Surrogate-model predictions

{"formula": "α-quartz SiO2", "case": "nearest-neighbor pair of Ba replacing a Si atom and Al in place of one Si atom", "xc": "ML-estimated HSE06", "binding energy (positive if they attract) (between neutral defects) [eV]": 1.81}